ML estimates (not calculations):

Calculations on ZnTe₂ (No. 92) with ML-r²SCAN yield a bulk modulus B0 of 28.5 GPa.

With ML-DD-RSH-CAM with spin-orbit coupling, we obtain for Na5Ag3S4 (Pccm) an estimated Eg of 3.58 eV.

With ML-r²SCAN, we obtain for K4Li4AsP7O24 (C2/c) a static εr of 6.52.

Calculations on a Hᵢ center in ScGa₃O₆ (No. 8) with an ML model of the study of a defect (r²SCAN, against HSE06's band edges) (remark: further charges may be stable) yield a defect formation energy at mid-gap under the most favorable growth conditions of -0.05 eV.